{"compound": "ZnHf₆O₃", "space_group": "P2₁/m, #11", "system": "neutral V_O, O-rich chemical potentials", "method": "ML-DFT (r2SCAN)", "formation enthalpy [eV]": 5.53}
{"compound": "K₂LuSn₄O₁₀F", "space_group": "P4̄3m, #215", "system": "neutral V_F, F-rich chemical potentials", "method": "ML-DFT (r2SCAN)", "formation enthalpy [eV]": 5.08}
{"compound": "amorphous B–Si–Y–Zn–O (26.7 at.% B, 6.7 at.% Si, 3.1 at.% Y, 2.7 at.% Zn and 60.8 at.% O)", "method": "ML-DFT (r2SCAN)", "remark": "a learned potential made the glass", "zero-frequency dielectric constant": 5.19}
{"compound": "amorphous GeSiSbTeSe (atomic ratio Ge:Si:Sb:Te:Se = 35:5:6:7:47)", "method": "ML-r2SCAN+D3", "remark": "a learned potential made the glass", "formation energy per atom (ΔE_f) [eV atom⁻¹]": -0.14}